Formula; Symmetry; Theory; Poisson ratio (ν)
rubidium ruthenium oxide (Rb2Ru5O9); P4/mmm; ML-r2SCAN; 0.306